Estimated by a model fitted to DFT

- β-Ga2O3 (space group C2/m), Nb_Ga–Ca_Ga: ML-predicted HSE06 (remark: shallow levels aren't counted) (2+/+) thermodynamic transition level below the conduction band edge 3.99 eV